Estimated by a model fitted to DFT

{"compound": "B4 ZnO", "system": "Na on Zn's site next to interstitial C", "method": "ML-predicted HSE06", "binding energy (attraction positive) for Na_Zn(-1) + C_i(0) → Na_Zn–C_i(-1) [eV]": 0.38}
{"compound": "monoclinic HfO2", "system": "nearest-neighbour configuration of a single Nb atom replacing Hf and the Ag-on-Hf substitution", "method": "ML-estimated HSE06", "reaction energy gain for Ag_Hf(-3) + Nb_Hf(+1) → Ag_Hf–Nb_Hf(-2) [eV]": 0.97}
{"compound": "wurtzite AlN", "space_group": "P63mc", "system": "Li at an interstitial site and a single Na atom replacing Al on neighbouring sites", "method": "estimated HSE06", "stabilization energy of the pair in Na_Al(0) + Li_i(+1) → Na_Al–Li_i(+1) [eV]": 0.73}
{"compound": "3C-SiC", "space_group": "F-43m", "system": "gold in place of one carbon atom paired with a hydrogen interstitial", "method": "surrogate HSE06", "fixed-charge binding energy (q = +1) [eV]": 1.27}
{"compound": "alpha-Al2O3", "space_group": "R-3c", "system": "substitutional F on the O site as a nearest neighbour of one S atom in place of a host O atom", "method": "ML-estimated HSE06", "binding energy (positive if they attract) (F_O(+1) + S_O(0) → F_O–S_O(+1)) [eV]": 0.27}
{"compound": "tetragonal GeO2", "system": "substitutional Sn on the Ge site with Mg occupying one Ge site as its nearest neighbour", "method": "ML-estimated HSE06", "fixed-charge binding energy for Mg_Ge(-2) + Sn_Ge(0) → Mg_Ge–Sn_Ge(-2) [eV]": 0}
{"compound": "HfZrO4", "space_group": "Pc", "system": "complex of K on the Zr sublattice and a vacant Hf site at nearest-neighbour separation, an ordered alloy", "method": "surrogate HSE06", "binding energy for K_Zr(0) + v_Hf(0) → K_Zr–v_Hf(0) [eV]": 2.36}
{"compound": "bixbyite In2O3", "system": "Ge on the In sublattice and one Cl atom in an interstitial position side by side", "method": "surrogate HSE06", "energy released by the reaction Ge_In(+1) + Cl_i(+1) → Ge_In–Cl_i(+2) [eV]": -0.14}
{"compound": "wurtzite GaN", "space_group": "P63mc", "system": "Hf occupying one Ga site with P at a site normally held by N as its nearest neighbour", "method": "ML-HSE06", "pair binding energy for a Fermi level at the valence band's top [eV]": -0.38}
{"compound": "zinc-blende ZnSe", "system": "C on Se's site next to Sn on Zn's site", "method": "ML-predicted HSE06", "energy lowering upon pairing, C_Se(-1) + Sn_Zn(+2) → C_Se–Sn_Zn(+1) [eV]": 1.52}
{"compound": "Si-I", "system": "first-neighbour pair formed by the Na interstitial and Pd on the Si sublattice", "method": "surrogate HSE06", "neutral binding energy [eV]": 0.86}
{"compound": "zinc-blende InP", "system": "K on the In sublattice adjacent to one O atom in place of a host P atom", "method": "ML-HSE06", "fixed-charge binding energy (q = -1) [eV]": 1.92}
{"compound": "α-quartz SiO2", "system": "substitutional Lu on the Si site immediately neighbouring one C atom in place of a host O atom", "method": "ML-estimated HSE06", "binding energy for E_F pinned at the conduction band's bottom [eV]": -1.19}
{"compound": "tetragonal SrTiO3", "system": "Al replacing a Sr atom next to a K_i interstitial", "method": "ML-estimated HSE06", "equilibrium binding energy at the host's own trapped hole's level [eV]": 0.26}
{"compound": "crystalline InGaZnO4, with Ga and Zn ordered in rows", "system": "calcium substituting for gallium beside a bromine atom occupying an oxygen site", "method": "estimated HSE06", "complex binding energy for total charge +1 [eV]": 0.75}
{"compound": "zinc-blende GaAs", "system": "first-neighbour pair formed by Sb substituting for Ga and a single Zr atom replacing Ga", "method": "ML-HSE06", "binding energy (positive if they attract) (Fermi level at the valence band's top) [eV]": -0.55}
{"compound": "bixbyite Sc2O3", "system": "complex of a C_O substitution and F replacing an O atom", "method": "ML-predicted HSE06", "complex binding energy, C_O(0) + F_O(+1) → C_O–F_O(+1) [eV]": 0.22}
{"compound": "rhombohedral LaAlO3", "system": "Na substituting for Al next to Zn occupying one La site", "method": "surrogate HSE06", "binding energy for Na_Al(0) + Zn_La(0) → Na_Al–Zn_La(0) [eV]": 1.38}
{"compound": "beta-Ga2O3", "space_group": "C2/m", "system": "nearest-neighbor pair of Ca on the Ga site and a B_Ga substitution", "method": "ML-predicted HSE06", "binding energy (attraction positive) for B_Ga(0) + Ca_Ga(-1) → B_Ga–Ca_Ga(-1) [eV]": 0.42}
{"compound": "CuAu-I ordered InGaAs2", "space_group": "P-4m2", "system": "hafnium on the indium site next to a hydrogen interstitial, an ordered alloy", "method": "ML-predicted HSE06", "binding energy of the neutral pair [eV]": 0.05}
{"compound": "hexagonal La2O3", "space_group": "P-3m1", "system": "complex of Ti substituting for La and an interstitial Fe atom at nearest-neighbour separation", "method": "ML-predicted HSE06", "charge-conserving binding energy for Ti_La(+1) + Fe_i(+4) → Ti_La–Fe_i(+5) [eV]": 0.42}
{"compound": "bulk hexagonal BN", "system": "interstitial Li immediately neighbouring Al substituting for B", "method": "surrogate HSE06", "binding energy (positive if they attract) (Fermi level at mid-gap) [eV]": 0.54}
{"compound": "β-Si3N4", "system": "Sn at a Si site beside Ca at a Si site", "method": "surrogate HSE06", "binding energy of the complex formed via Ca_Si(0) + Sn_Si(0) → Ca_Si–Sn_Si(0) [eV]": 0.37}
{"compound": "zinc-blende SiGe", "space_group": "F-43m", "system": "B_Ge-In_Ge complex, an ordered alloy", "method": "ML-predicted HSE06", "binding energy (positive if they attract) (between neutral defects) [eV]": -0.17}
{"compound": "diamond", "system": "interstitial F adjacent to substitutional B on the C site", "method": "ML-estimated HSE06", "pair binding energy for a Fermi level at the conduction band's bottom [eV]": -1.4}
{"compound": "Si2N2O", "space_group": "Cmc21", "system": "complex of S in place of one N atom and an extra, interstitial C atom", "method": "surrogate HSE06", "binding energy (attraction positive) for S_N(+1) + C_i(-2) → S_N–C_i(-1) [eV]": 2.94}